c-BN(100)/perovskite YScO$_{3}$(100) heterostructure
functional: ML-r2SCAN+rVV10 with HSE06 band edges
valence offset (film less substrate): 2.09 eV

orthorhombic Sr$_{3}$As$_{4}$(110)/tetragonal ZnF$_{2}$(100) heterostructure
functional: ML-r2SCAN+rVV10 with HSE06 band edges
valence offset (film less substrate): 4.93 eV

tetragonal CdZnTe$_{2}$(001) [zincblende (100)]/tetragonal BiOCl(001) heterostructure
functional: ML-r2SCAN+rVV10 with HSE06 band edges
valence offset (film less substrate): 3.31 eV

trigonal MgI$_{2}$(0001)/cubic Ca$_{3}$SnO(110) heterostructure
functional: ML-r2SCAN+rVV10 with HSE06 band edges
valence offset (film less substrate): -4.45 eV

cubic Mg$_{2}$Sn(111)/ε-GaSe(0001) heterostructure
functional: ML-r2SCAN+rVV10 with HSE06 band edges
valence offset (film less substrate): 1.86 eV

P4/nmm LaOBr(001) on Pnma BiCuS2(001)
functional: ML-r2SCAN+rVV10 with HSE06 band edges
valence offset (film less substrate): -1.60 eV

C2/m SrBi2O4(100) on Fd-3m Ca2Nb2O7(110)
functional: ML-r2SCAN+rVV10 with HSE06 band edges
valence offset (film less substrate): -0.38 eV

rhombohedral KNdS$_{2}$(10$\bar{1}$4)/tetragonal CuInSe$_{2}$(110) heterostructure
functional: ML-r2SCAN+rVV10 with HSE06 band edges
remark: 4f levels left out
valence offset (film less substrate): -1.25 eV

orthorhombic Ca$_{2}$SiO$_{4}$(100)/hexagonal WSe$_{2}$(0001) heterostructure
functional: ML-r2SCAN+rVV10 with HSE06 band edges
valence offset (film less substrate): -0.67 eV

Fm-3m Li2Se(110) on Pnma TaVO5(100)
functional: ML-r2SCAN+rVV10 with HSE06 band edges
valence offset (film less substrate): 2.90 eV

α-ThSiO$_{4}$(100)/cubic Ge(100) heterostructure
functional: ML-r2SCAN+rVV10 with HSE06 band edges
valence offset (film less substrate): -4.41 eV

F-43m AlSb(110) on I-42m Cu2WS4(001)
functional: ML-r2SCAN+rVV10 with HSE06 band edges
valence offset (film less substrate): 1.51 eV

P-3m1 TiS2(0001) on P-43m Cu3TaS4(110)
functional: ML-r2SCAN+rVV10 with HSE06 band edges
valence offset (film less substrate): 0.18 eV

P63/mmc WS2(0001) on P42/mnm TiO2(110)
functional: ML-r2SCAN+rVV10 with HSE06 band edges
valence offset (film less substrate): 2.55 eV

Pna21 BeSiN2(010) on F-43m BP(111)B, fit 2
functional: ML-r2SCAN+rVV10 with HSE06 band edges
valence offset (film less substrate): -2.82 eV

stannite Ag$_{2}$ZnSnS$_{4}$(103)/cubic BaSnO$_{3}$(100) heterostructure, coincidence cell 3
functional: ML-r2SCAN+rVV10 with HSE06 band edges
valence offset (film less substrate): 1.69 eV